Estimated by a model fitted to DFT

## monoclinic HfO2 (P21/c), Ca at a Hf site next to Ca on the Hf site
ML-predicted HSE06 results
reaction energy gain for Ca_Hf(-2) + Ca_Hf(-2) → Ca_Hf–Ca_Hf(-4): -0.78 eV

## 4H-SiC, substitutional Al on the Si site with the Fe interstitial as its nearest neighbour
ML-HSE06 results
binding energy with the Fermi level at the valence band's top: 1.21 eV

## wurtzite GaN, nearest-neighbor pair of Hf at a Ga site and a Cd_Ga substitution
estimated HSE06 results
remark: shallow levels aren't counted
position of the +1/0 level above the VBM: 0.07 eV